Surrogate-model predictions for possibly hypothetical materials.

1. AgN2Te in P-1: ML-r2SCAN+rVV10 shifted to the HSE06 gap birefringence at long wavelengths 0.67